Approximate values from a learned model (not simulated directly).

ML-DFT (r2SCAN) gives YSc₄Cu₅ [P4/mmm, No. 123] a bulk over shear modulus of 2.14.